ML estimates for possibly hypothetical materials.

ML-DFT (r2SCAN) run on monoclinic Au₇Rh₂Ge₂ [C2/m] finished: reflectivity at 633 nm = 59.7 %
ML-DFT (r2SCAN) run on SrPd4Al8 [I4/mmm] finished: reflectivity at 633 nm = 54.6 %
ML-DFT (r2SCAN) run on tetragonal Zr₂Nb₂Zn [I4/mmm] finished: reflectivity at 633 nm = 56.7 %
ML-DFT (r2SCAN) run on monoclinic Pd₂CoSn [P2/m] finished: reflectivity at 633 nm = 60.1 %